Surrogate-model predictions

Calculations on a hexagonal PtSn(10-10)/tetragonal ZnGeP2(100) junction with ML-r2SCAN+rVV10 (remark: this method failed a lab check: work of separation) yield a work of separation of 1.49 J m⁻².
Calculations on P-62m Pt2Ge(10-11) on Fm-3m RbBr(100) with ML-r2SCAN+rVV10 (remark: this method failed a lab check: work of separation) yield a work of separation of 0.43 J m⁻².
With ML-r2SCAN+rVV10, we obtain for a tetragonal CoSn2(101)/tetragonal Nb5Se4(100) junction a work of separation of 0.77 J m⁻².
Calculations on a D022 NbGa3(112)/ferroelectric orthorhombic ZrO2(100) junction with ML-r2SCAN+rVV10 (remark: this method failed a lab check: work of separation) yield a work of separation of 1.48 J m⁻².
Calculations on a bcc Na(100)/hexagonal WC(11-20) junction with ML-r2SCAN+rVV10 yield a work of separation of 1.48 J m⁻².
With ML-r2SCAN+rVV10, we obtain for a TaN(10-11) [P-6m2]/monoclinic TaON(111) junction (remark: this method failed a lab check: work of separation) a work of separation of 3.45 J m⁻².
Calculations on a L21 Co2MnAl(110)/tetragonal BaSrTi2O6(110) [perovskite (100)] junction with ML-r2SCAN+rVV10 (remark: this method failed a lab check: work of separation) yield a work of separation of 2.17 J m⁻².
With ML-r2SCAN+rVV10, we obtain for a rhombohedral MoB2(10-14)/cubic Si(100) junction (remark: this method failed a lab check: work of separation) a work of separation of 2.76 J m⁻².
Calculations on an α-Ti3AlC2(0001)/grossite CaAl4O7(11-1) junction with ML-r2SCAN+rVV10 (remark: this method failed a lab check: work of separation) yield a work of separation of 2.82 J m⁻².
Calculations on a L10 MnPt(101)/cubic Si(100) junction with ML-r2SCAN+rVV10 (remark: this method failed a lab check: work of separation) yield a work of separation of 2.82 J m⁻².
Calculations on Fm-3m Rh2P(100) on Fm-3m Cs2TeBr6(100) with ML-r2SCAN+rVV10 (remark: this method failed a lab check: work of separation) yield a work of separation of 0.54 J m⁻².
With ML-r2SCAN+rVV10, we obtain for a trigonal BaMg2As2(0001)/hexagonal WSe2(0001) junction a work of separation of 0.43 J m⁻².
Calculations on I4/mmm MoSi2(001) on P6/mmm YB2(11-20) with ML-r2SCAN+rVV10 yield a work of separation of 2.92 J m⁻².
With ML-r2SCAN+rVV10, we obtain for an α2-Ti3Al(0001)/hexagonal TaSi2(0001) junction a work of separation of 4.96 J m⁻².
Calculations on a TaN(10-10) [P-6m2]/C15 YNi2(100) junction with ML-r2SCAN+rVV10 yield a work of separation of 2.76 J m⁻².
Calculations on a tetragonal Ni3P(100)/cubic Li2Se(110) junction with ML-r2SCAN+rVV10 (remark: this method failed a lab check: work of separation) yield a work of separation of 1.15 J m⁻².
Calculations on a hexagonal Ru(10-10)/orthorhombic AgCuS(010) junction with ML-r2SCAN+rVV10 (remark: this method failed a lab check: work of separation) yield a work of separation of 2.85 J m⁻².
With ML-r2SCAN+rVV10, we obtain for a hexagonal Zr(0001)/zircon-type HfSiO4(101) junction (remark: this method failed a lab check: work of separation) a work of separation of 2.02 J m⁻².
With ML-r2SCAN+rVV10, we obtain for a hexagonal TaSi2(10-10)/tetragonal Nb3B2(100) junction a work of separation of 4.9 J m⁻².
Calculations on a CrB-type TaB(001)/rhombohedral RbLuSe2(10-14) junction with ML-r2SCAN+rVV10 (remark: this method failed a lab check: work of separation) yield a work of separation of 1 J m⁻².
Calculations on a 4H SiC(11-20)/orthorhombic ZnSiN2(010) junction with ML-r2SCAN+rVV10 yield a work of separation of 4.72 J m⁻².
Calculations on a cubic FeRh(100)/trigonal La2O3(01-11) junction with ML-r2SCAN+rVV10 (remark: this method failed a lab check: work of separation) yield a work of separation of 1.83 J m⁻².
With ML-r2SCAN+rVV10, we obtain for a tetragonal Sn(100)/cubic RbBr(100) junction (remark: this method failed a lab check: work of separation) a work of separation of 0.23 J m⁻².
Calculations on C2/m MgV2O6(10-1) on C2/c BiO2(111) with ML-r2SCAN+rVV10 yield a work of separation of 0.65 J m⁻².